Estimates, from a fitted model

compound | ML-estimated rigidity [GPa]
GeZn2 is 36.2
Zr2.3Ni2Sn0.7 is 59
As5In9P4 is 31.4
Fe3Ta is 91
GeNbTa is 97
Y0.95Gd0.05 is 24.6
InNi0.94Fe0.06 is 52
Cl9I4K3Mg5 is 9.2
Y2Zr2TiPt is 31.0
In2MnSb is 23.1
Ag2CrNaO8V2 is 33.7
C2LaSi2 is 93
LuZn2 is 43.6
MgZrAs2 is 48.5
Cd0.6Ir0.4 is 43.2
Ca0.98Sr0.02CO3 is 34.0